Estimated by a model fitted to DFT

With ML-predicted HSE06, we obtain for a substitutional N impurity at the O site paired with a substitutional Sn impurity at the Y site (N_O–Sn_Y) in cubic Y2O3 (remark: shallow levels aren't counted) a (+/0) defect level above the top of the valence band of 2 eV.

Calculations on a substitutional As impurity at the O site paired with the O vacancy (As_O–V_O) in monoclinic HfO2 in P2_1/c with ML-estimated HSE06 (remark: shallow levels aren't counted) yield a (5+/3+) defect level above the top of the valence band of 1.55 eV.

Calculations on a substitutional Ga impurity at the Hf site paired with the Cu interstitial (Ga_Hf–Cu_i) in ZrHfO4 in Pc (an ordered alloy) with ML-estimated HSE06 (remark: shallow levels aren't counted) yield a (+/0) defect level above the top of the valence band of 2.66 eV.

Calculations on a substitutional Y impurity at the Hf site paired with the vanadium interstitial in HfSiO4 in I4_1/amd with ML-estimated HSE06 (remark: shallow levels aren't counted) yield a (+/0) defect level above the top of the valence band of 4.04 eV.